# Approximate values from a learned model for known or invented materials

Task: estimate the ML-HSE06 result for a Te-on-Al antisite in Al₂Ga₂Te₃S₃ [Pm3̄m] (remark: further charges may be stable).
Answer: transition level above valence band (0/-1) 0.98 eV

Q: What does ML-r²SCAN give for Co and As on each other's sites in CoAs₂S₄ [C2/m] (charge: 0)?
A: The energy to exchange two nearby atoms is 1.25 eV.

Q: What does ML-HSE06+SOC give for a MgSe/InₓGa₁₋ₓAs (x = 0.0625) heterostructure, (001) orientation, at the in-plane lattice constant of InP (remark: this method failed a lab check)?
A: The electron barrier from the first layer into the second is -0.85 eV.

Task: estimate the ML-r2SCAN+rVV10 result for monolayer MoSSe (Se side down) on ZrSiTe.
Answer: unrelaxed work of separation 0.29 J/m²

Q: What does ML-r2SCAN+rVV10 with HSE06 band edges give for tetragonal Cu₂HgSiTe₄(001) covered by cubic NiAl(111) (remark: this method failed a lab check)?
A: The electron barrier is 0.19 eV.

Task: estimate the ML-r2SCAN+rVV10 with HSE06 band edges result for rhombohedral KYS₂(0001) covered by hexagonal Tb(0001) (remark: this method failed a lab check; 4f levels left out).
Answer: electron barrier 2.88 eV

Q: What does ML-r²SCAN give for the (11-21) surface of LaY2Mg6 [P6/mmm]?
A: The surface energy is 0.93 J/m².

Task: estimate the ML-r²SCAN result for La₄Ta₃Ti₆IrSe₂₁ [P3̄1m].
Answer: shear modulus 30.8 GPa

Q: What does ML-r²SCAN give for La₃Ir₂Ga₉(121) [Immm]?
A: The surface energy is 1.12 J/m².

Task: estimate the ML model of a learned potential result for melt-quenched amorphous La–Si–Al–O (17 at.% La, 11 at.% Si, 9.8 at.% Al and 62.2 at.% O).
Answer: density 4.50 g/cm³

Q: What does ML-r²SCAN give for La₃Mg₇Ga₄ [C2/m]?
A: The bulk modulus is 50.7 GPa.

Q: What does ML-r²SCAN give for Ti₂Au₈Al [Immm]?
A: The shear modulus is 39.1 GPa.